Machine-learning estimates, not calculations

1. tetragonal Zr2Si(001) deposited on cubic YNiBi(100): ML-estimated r²SCAN+rVV10 (remark: this method failed a lab check: work of separation) work per unit area to separate the interface into two free surfaces 2.7 J/m²
2. I4/mmm In(101) on I4mm Pb2ZrTiO6(100) [perovskite (110)]: ML-estimated r²SCAN+rVV10 (remark: this method failed a lab check: work of separation) work per unit area to separate the interface into two free surfaces 0.8 J/m²